Machine-learning estimates (not calculations)

Task: estimate the ML-r2SCAN+U result for YMn3P3WO15 in P-1.
Answer: shear modulus 43.2 GPa

Q: What does ML-DFT (r2SCAN) give for Li2BC5 in Cmcm?
A: The shear modulus is 105 GPa.

Q: What does ML-DFT (r2SCAN) give for Al5Zn2Ta in I4/mmm?
A: The shear modulus is 65 GPa.

Task: estimate the ML-r2SCAN+U+rVV10 result for Na17ErV2O22 in P2/m.
Answer: shear modulus 30.3 GPa

Q: What does ML-DFT (r2SCAN) give for LaY7Zn8Ir8 in P41?
A: The shear modulus is 38.2 GPa.

Task: estimate the ML-r2SCAN+rVV10 result for Th2Ac2O7 in Fd-3m.
Answer: shear modulus 65 GPa

Q: What does ML-DFT (r2SCAN) give for Ir2MnRb2Se6 in C2/m?
A: The shear modulus is 22.0 GPa.

Task: estimate the ML-DFT (r2SCAN) result for RuMg5 in C2/m.
Answer: shear modulus 33.8 GPa

Task: estimate the ML-DFT (r2SCAN) result for Zn2LiK3Se4 in P2_12_12_1.
Answer: shear modulus 15.7 GPa

Q: What does ML-DFT (r2SCAN) give for Co2PdZr2 in Immm?
A: The shear modulus is 39.0 GPa.

Task: estimate the ML-DFT (r2SCAN) result for Zr5SnN4 in C2/m.
Answer: shear modulus 96 GPa

Task: estimate the ML-DFT (r2SCAN) result for TaRuSrO6 in P312.
Answer: shear modulus 45.7 GPa